{"compound": "In0.43La0.41Al0.16O1.25N0.17 glass", "method": "ML-r2SCAN meta-GGA", "remark": "a learned potential made the glass", "energy of formation [eV/atom]": -2.5}
{"compound": "Si20As16Te64 glass (at.%)", "method": "ML-r2SCAN+D3", "remark": "a learned potential made the glass", "energy of formation [eV/atom]": 0.1}
{"compound": "As18Te64S18 glass (at.%)", "method": "ML-r2SCAN+D3", "remark": "a learned potential made the glass", "energy of formation [eV/atom]": 0.1}
{"compound": "SiO2–Al2O3–Ta2O5 glass (56.1 mol% SiO2, 26.6 mol% Al2O3, 17.3 mol% Ta2O5)", "method": "ML-r2SCAN meta-GGA", "remark": "a learned potential made the glass", "energy of formation [eV/atom]": -3.0}
{"compound": "Ta2O5–SiO2–Al2O3 glass (44.2 mol% Ta2O5, 45 mol% SiO2, 10.9 mol% Al2O3)", "method": "ML-r2SCAN meta-GGA", "remark": "a learned potential made the glass", "energy of formation [eV/atom]": -2.9}
{"compound": "Si0.86Mg0.14O1.31N0.37 glass", "method": "ML-r2SCAN meta-GGA", "remark": "a learned potential made the glass", "energy of formation [eV/atom]": -2.4}
{"compound": "MgO–SiO2–Al2O3 glass (70.2 mol% MgO, 23.4 mol% SiO2, 6.4 mol% Al2O3)", "method": "ML-r2SCAN meta-GGA", "remark": "a learned potential made the glass", "energy of formation [eV/atom]": -2.9}
{"compound": "As41Sb20Se39 glass (at.%)", "method": "ML-r2SCAN+D3", "remark": "a learned potential made the glass", "energy of formation [eV/atom]": 0.0}